Compound & Symmetry & Case & Method & Remark & Result \\
\hline
Sc15Er6O2F21 & P4/mmm & - & ML-GGA-PBEsol & - & formation energy from the elements -2.86 eV per atom \\
BiLi2Na2Rb2Sb(22-1) surface & Cc & - & ML-r²SCAN+rVV10 & - & γ_surf 0.40 J/m^2 \\
V4TiSi3(321) surface & I4/mcm & - & ML-r2SCAN meta-GGA & - & work function Φ 4.15 eV \\
70.1SnO2·11In2O3·11Al2O3·7.8Ga2O3 glass & - & - & ML-r²SCAN+rVV10 & a learned potential made the glass & formation energy -2.00 eV per atom \\
C8H7GaO3 & C2/c & - & ML-r²SCAN+rVV10 & - & mh* 7.8 m₀ \\
GaN covered by a-Al0.8Ta0.2O1.7 & - & - & ML-r²SCAN with hybrid band edges & a learned potential made the glass; this method failed a lab check & barrier height for electrons going from the semiconductor to the insulator 2.39 eV \\
SiO2(001) [P41212] covered by thortveitite-type In2Si2O7(110) & - & - & ML-r²SCAN+rVV10 & this method failed a lab check & separation work 2.15 J/m^2 \\
UPtKS3 & Cmcm & neutral S vacancy (V(S)), S-rich regime & ML-r2SCAN meta-GGA & - & defect formation enthalpy ΔHf 2.59 eV \\
Al4InSb5 & Imm2 & - & ML-GW (G₀W₀@r²SCAN) & - & estimated band gap 1.81 eV \\
34.2In2O3·45.6SiO2·20.1ZnO glass & - & - & ML-r²SCAN+rVV10 & a learned potential made the glass & mass density (ρ) 5.14 g cm⁻³ \\
GaCr2Zr2(015) surface & Immm & - & ML-r2SCAN meta-GGA & - & energy of adsorption of NH3 (r²SCAN meta-GGA) -1.22 eV \\
Pb4CaSe5 & R-3m & - & ML-r²SCAN+rVV10 and PBEsol+U & - & ion-clamped dielectric constant 14.8 \\
Bi2Si2O7 & C2/m & interstitial H atom (H(i)), at the allowed chemical potentials that minimize its formation energy & ML-r²SCAN with HSE06 band edges & further charges may be stable & defect formation energy with EF halfway between the VBM and CBM 0.45 eV \\
GaMgAgSe3(001) surface & C2221 & - & ML-r²SCAN+rVV10 & - & VBM depth below vacuum 6.05 eV \\
CsSb3O5 & P21/c & - & ML-r2SCAN meta-GGA & - & mh* 2.66 m₀ \\
NiAl(110) deposited on β-gallia-type Ga2O3(100) & - & - & ML-r²SCAN+rVV10 with HSE06 band edges & - & electron Schottky barrier 0.29 eV \\
YSAG (Al3Sc2Y3O12) & - & (110) slab & ML-r2SCAN meta-GGA & - & energy of adsorption of CO (r²SCAN meta-GGA) -1.13 eV \\
LiCdBeGaTe4 & P63/mcm & temperature: 300 & ML-r²SCAN+rVV10 & - & mean κ_lat at room temperature with no phonon–isotope scattering (r2SCAN phonon BTE) 3.13 W/(m·K) \\
Cu2MgCr4S8 & R-3m & (10-11) surface, from the bulk band edges & ML-r2SCAN meta-GGA & - & VBM depth below vacuum 5.11 eV \\
NbTi3Sc4BiO16 & P-1 & - & ML-r2SCAN meta-GGA & - & electron band mass 3.2 m₀ \\
Fm-3m LaP(100) on Pm-3m Ca3BiN(110) & - & - & ML-r²SCAN+rVV10 with HSE06 band edges & - & barrier height for holes going from the film to the substrate -0.78 eV \\
NiVB2(103) surface & Pnma & - & ML-r2SCAN meta-GGA & - & work function Φ 4.80 eV \\
VNi2 on CdSe(10-10) & - & - & ML-r²SCAN with HSE06 band edges & this method failed a lab check & electron Schottky barrier -0.16 eV \\
I4/mmm WSi2(110) on R-3c InF3(0001) & - & - & ML-r²SCAN+rVV10 & this method failed a lab check & separation work 1.16 J/m^2 \\